Q: What does ML-r2SCAN+rVV10 shifted to the HSE06 gap give for Rb<sub>2</sub>OTeCl<sub>4</sub> [No. 63]?
A: The E<sub>onset</sub> (direct absorption, α = 1/μm) is 4.55 eV.

Task: estimate the ML-r²SCAN result for Na6BeCuPd3S8 [P-1].
Answer: hole effective mass including the polaron correction 4.4 m0

Q: What does ML-r2SCAN+rVV10 give for Cs<sub>3</sub>Ag<sub>4</sub>As<sub>2</sub>Ir<sub>3</sub>F<sub>24</sub> [No. 6]?
A: The cohesive energy is 3.74 eV per atom.

Q: What does ML-r²SCAN give for Sr4InAg10Ge7 [P-4m2]?
A: The lowest volume plasmon energy E<sub>p</sub> is 11.7 eV.

Q: What does ML-r²SCAN give for Mg<sub>4</sub>C<sub>3</sub>N [No. 217]?
A: The vibrational contribution to the free energy at 100 K is 78.3 meV per atom.

Task: estimate the ML-r²SCAN result for MgRh<sub>2</sub>Zn<sub>3</sub> [No. 11].
Answer: ε″ (interband, 1.25 eV) 25.8

Q: What does ML-r²SCAN give for Y10Zn2Cu3Pd9 [P4/nmm]?
A: The solar absorptance α<sub>s</sub> (opaque) is 39.2 %.

Q: What does ML-r²SCAN give for YbMn2 [Ama2]?
A: The predicted fundamental gap including spin–orbit effects is 0.00 eV.